Estimated by a model fitted to DFT

{"formula": "antifluorite K₂Te(110)/rhombohedral KErS₂(10-14) interface", "xc": "ML-estimated r2SCAN+rVV10", "work of separation [J/m²]": 0.37}
{"formula": "cubic CaO(100)/tetragonal BiOBr(001) interface", "xc": "ML-estimated r2SCAN+rVV10", "work of separation [J/m²]": 0.3}
{"formula": "orthorhombic Hf₃AlN(001)/γ′-Cu₃Al(100) interface", "xc": "ML-estimated r2SCAN+rVV10", "work of separation [J/m²]": 3.06}
{"formula": "Cu₃Au(111) on polar orthorhombic hafnia-structured HfO₂(100)", "xc": "ML-estimated r2SCAN+rVV10", "remark": "this method failed a lab check: a work of adhesion's change between two substrates", "work of separation [J/m²]": 0.86}